According to ML-r2SCAN+rVV10, amorphous Al75Ba13Si9Sr3 oxide (remark: a learned potential made the glass) has an E of 101 GPa.

At the ML-r2SCAN+rVV10 level, amorphous As63Zn3Se34 (remark: a learned potential made the glass) shows an E of 20.6 GPa.